ML estimates for possibly hypothetical materials (not first-principles results).

* trigonal AgF₆Ru in P3̄1c, #163: ML-DFT (r2SCAN) hole effective mass 7.9 m_e